Neural-network predictions (not simulated directly):

With ML-r2SCAN and HSE06, we obtain for Cd3Hf2O14 (space group P-1) a n_max − n_min of 0.108. Calculations on RbNaAlReH12 (space group Pnma) with ML-HSE yield a n_max − n_min of 0.019. Calculations on YInGeS4 (space group C2/c) with ML-HSE yield a n_max − n_min of 0.169. With ML-HSE, we obtain for HgZn15Si8O40 (space group P1) a n_max − n_min of 0.052. With ML-r2SCAN+U and HSE06, we obtain for Cs3SmO3 (space group Pca21) a n_max − n_min of 0.030. Calculations on Mg2Ge (space group Fm-3m) with ML-r2SCAN, of the electrons alone, at long wavelengths yield a n_max − n_min of 0.000. Calculations on Bi2CuRuO6 (space group C2/m) with ML-HSE yield a n_max − n_min of 0.402. Calculations on Hf2TaO5N (space group P21/c) with ML-HSE06, of the electrons alone, at long wavelengths yield a n_max − n_min of 0.111. With ML-HSE, we obtain for LiLa2NbO6 (space group Cc) a n_max − n_min of 0.050. With ML-HSE, we obtain for SrAg2F4 (space group I41/a) a n_max − n_min of 0.020. Calculations on CdIn3AsTe4 (space group P1) with ML-r2SCAN and r2SCAN+rVV10 yield a n_max − n_min of 0.038. Calculations on La3WO4Se3 (space group Amm2) with ML-r²SCAN yield a n_max − n_min of 0.347. Calculations on Sr3(BO3)P (space group P63/mmc) with ML-HSE yield a n_max − n_min of 0.077. Calculations on Ag3CrO4Br (space group P4/nmm) with ML-HSE yield a n_max − n_min of 0.035. Calculations on BeZnSi2P4 (space group I-4) with ML-HSE yield a n_max − n_min of 0.010. With ML-HSE, we obtain for Ba6Y4Zn9As6O12 (space group I4/mmm) a n_max − n_min of 0.198. Calculations on CaPdO3 (space group Cmcm) with ML-HSE yield a n_max − n_min of 0.537. Calculations on NaTlF4 (space group P4/mmm) with ML-r2SCAN and r2SCAN+rVV10 yield a n_max − n_min of 0.049. Calculations on Fe3TeCl8 (space group Pa-3) with ML-HSE yield a n_max − n_min of 0.016. With ML-HSE06, of the electrons alone, at long wavelengths, we obtain for MgLa2ZrO6 (space group P21/c) a n_max − n_min of 0.041. Calculations on In2(CN2)3 (space group C2/m) with ML-HSE yield a n_max − n_min of 0.677. With ML-r2SCAN+U and HSE06, we obtain for RaLaMnTaO6 (space group Pc) a n_max − n_min of 0.023. Calculations on NaO3 (space group Imm2) with ML-r2SCAN and HSE06 yield a n_max − n_min of 0.329. Calculations on NaBa4CuO4(CO3)2 (space group P212121) with ML-r²SCAN yield a n_max − n_min of 0.057. Calculations on LiSrBO3 (space group P21/c) with ML-r²SCAN yield a n_max − n_min of 0.059. Calculations on GeP2 (space group Pbam) with ML-HSE yield a n_max − n_min of 0.418. Calculations on N2TeS2 (space group C2/m) with ML-HSE yield a n_max − n_min of 1.392. Calculations on AlGeO3 (space group P-31m) with ML-r2SCAN and r2SCAN+rVV10 yield a n_max − n_min of 0.080. Calculations on PbSb2Te4 (space group R-3m) with ML-r2SCAN and r2SCAN+rVV10 yield a n_max − n_min of 1.106. Calculations on Ag4Sr3F10 (space group I4/mmm) with ML-HSE yield a n_max − n_min of 0.006. With ML-r2SCAN+U and HSE06, we obtain for SrCo2(AsO4)2 (space group R-3) a n_max − n_min of 0.028. With ML-HSE, we obtain for Na2VO(SO4)2 (space group P212121) a n_max − n_min of 0.082.